Formula, Space group, Case, Method, Remark, Result
amorphous Si43S57, -, -, ML-r2SCAN+D3, a learned potential made the glass, predicted electronic band gap ignoring tail states 2.6 eV
Cu₂Fe₂Sc₄Te₅Se₅, "P1̄, No. 2", "As substitutional on Te, in the growth regime where the defect forms most readily", ML-r2SCAN+rVV10 with HSE06 band edges, further charges may be stable, E_form (EF at midgap) 0.8 eV
melt-quenched amorphous B₆₅C₁₁H₂₄ (2.449 g/cc), -, -, ML-r2SCAN+rVV10, a learned potential made the glass, Young modulus 379 GPa
lanthanum iridium germanide (LaIrGe), "P1̄, No. 2", (11̄2) surface plane, ML-PBEsol, -, surface energy 1.1 J/m²